# Learned estimates of DFT results for known or invented materials (not calculations)

ML-DFT (r2SCAN) predicts that La2MgNi3As4 [P-4m2] has a density of states at the Fermi level with spin-orbit coupling of 0.38 per eV per atom.

ML-DFT (r2SCAN) gives tetragonal Ir₃FeSr₂Si₄ [P4̄m2] an electron spin polarisation at εF of -3 %.